Machine-learning estimates, not calculations

The N_O substitutional defect immediately neighbouring the C-on-O substitution in hexagonal La2O3 (P-3m1) was studied in estimated HSE06 (remark: shallow levels aren't counted), where its transition level above valence band (+7/+5) equals 0.95 eV.

B occupying one Al site next to substitutional B on the Al site in θ-Al2O3 was studied in surrogate HSE06 (remark: shallow levels aren't counted), where its +1/0 level, VBM-referenced equals 1.1 eV.

Y substituting for Si next to B occupying one Si site in alpha-quartz SiO2 (P3221) was studied in ML-estimated HSE06 (remark: shallow levels aren't counted), where its energy of the 0/-1 transition above the valence band top equals 2.24 eV.

F at a site normally held by Si as a nearest neighbour of one Cu atom in an interstitial position in silicon was studied in surrogate HSE06 (remark: shallow levels aren't counted), where its transition level for +2/+1 relative to the VBM equals 0.26 eV.

A complex of Fe in place of one Zr atom and Mg substituting for Zr in monoclinic ZrO2 was studied in ML-estimated HSE06 (remark: shallow levels aren't counted), where its thermodynamic 0/-1 level above the valence band equals 1.22 eV.

Within ML-estimated HSE06, a complex of an extra, interstitial N atom and a Na_i interstitial in Hf0.5Zr0.5O2 in hafnia's polar orthorhombic form, with Hf and Zr in alternate (001) planes (remark: shallow levels aren't counted) is found to have a transition level above valence band (+4/+3) of 1.16 eV.

Within ML-HSE06, an extra C atom between lattice sites and Mo occupying one Ga site side by side in beta-Ga2O3 (C2/m) (remark: shallow levels aren't counted) is found to have a transition level above valence band (+1/0) of 3.33 eV.

A defect pair of a vanadium-on-silicon substitution and a germanium-on-silicon substitution in 3C-silicon carbide (F4̄3m) was studied in surrogate HSE (remark: shallow levels aren't counted), where its transition level ε(0/1−) measured from the VBM equals 2 eV.

The Sc_W-V_Se pair in bulk 2H-WSe2 was studied in estimated HSE06 (remark: shallow levels aren't counted), where its E(-1/-2) − E_VBM equals 0.62 eV.

Sb occupying one Si site immediately neighbouring F at a site normally held by N in orthorhombic Si2N2O was studied in ML-HSE06 (remark: shallow levels aren't counted), where its (+3/+1) level measured from the valence band maximum equals 1.19 eV.

Within ML-estimated HSE06, the first-neighbour pair formed by Sn substituting for Si and a single S atom replacing O in hafnon (HfSiO4) (remark: shallow levels aren't counted) is found to have a ε(+2/0) referenced to the valence band edge of 1.83 eV.

Within estimated HSE06, Re replacing a Mo atom next to a Re atom occupying a Mo site in 2H-MoS2 (P63/mmc) (remark: shallow levels aren't counted) is found to have a position of the +2/+1 level above the VBM of 0.43 eV.